Approximate values: calculated results with some random noise added.

At the approximate HSE06 level, the migration energy (Em) for three-dimensional transport for migration of the F interstitial in zinc telluride ZnTe (q = -1) is 1.3 eV.
For the formation energy of a vacancy for vacancy-mediated Ge diffusion on the W sublattice in W, the approximate r²SCAN value is about 3.87 eV.
The approximate HSE06 result for the pairing energy (energy cost of separating the pair) for neutral pair from neutral constituents of Al on the Hf site neighboring Y on the Hf site (Al(Hf)–Y(Hf)) in monoclinic hafnium zirconium oxide HfZrO4 (Pc, monoclinic, ordered arrangement of the alloy atoms) (remark: the host may rearrange around Al_Hf–Y_Hf(0)) is 1.58 eV.
Property: peak energy of the highest guest-atom jump; system: Nb migration by the vacancy mechanism in Rh (Fm-3m, fcc, on Rh's site, paired with a vacancy of Rh); approximate r²SCAN value: about 1.7 eV.
If approximate HSE06 is used for As in place of N at the interface of Al0.25Ga0.75N on GaN(0001) (2.85×10¹⁴ per cm²), the resulting site energy w.r.t. the main interface site (substituting for N, 4th GaN atomic layer) is 0.03 eV.
Going by approximate HSE06, the pairing energy (energy cost of separating the pair) for (Nb(W)-P(Se))′ formed from Nb(W)′ + P(Se)^× for Nb on the W site neighboring P on the Se site (Nb(W)–P(Se)) in 2H-Se2W (P63/mmc, hexagonal) should be -0.17 eV.
The short answer is that the approximate r²SCAN (Ansatz, on a learned potential's structure, mesh ang: 32, spin orbit: True) energy of segregation per defect for the Si-doped Ir Σ5(210) GB (interstitial site 1) is about -1.5 eV.
Approximate r²SCAN predicts the E(d = 4.3 Å) − E(nearest pair) for q = 0 (lowest found) for N on O's site next to Ti on In's site in bixbyite In2O3 (Ia-3) to be about 0.3 eV.
In the approximate r²SCAN+rVV10 description of Pm-3m ScPt3(111)/Pnma SrCaSi(001) (remark: this method failed a lab check: work of separation), the interfacial work of separation is about 2.56 J/m2.
System: Ti on the Hf site neighboring a Hf vacancy (Ti(Hf)–V(Hf)) in monoclinic HfO2 (P21/c, monoclinic) (remark: Ti_Hf–v_Hf(-4) may not be converged; Ti_Hf–v_Hf can rearrange into a lower defect; v_Hf(-4) may not be converged); functional: approximate r²SCAN; pairing energy (energy cost of separating the pair) for (Ti(Hf)-V(Hf))′′′′ formed from Ti(Hf)^× + V(Hf)′′′′: about 0.7 eV.
This section concerns P212121 Rb2S5(001) with a C2/m CuNbO3(110) overlayer, whose Ec(CuNbO3) - Ec(Rb2S5) in approximate r²SCAN+rVV10 with HSE06 band edges is -0.9 eV.
